Output of a DFT surrogate for known or invented materials (not calculations).

According to ML-r2SCAN, AgAlS2O8 (C2/m) has an electron effective mass for density of states calculations of 0.59 m0.
According to ML-r2SCAN, CsSi21As3 (Pm) has a shear-wave speed cs of 3.69 km/s.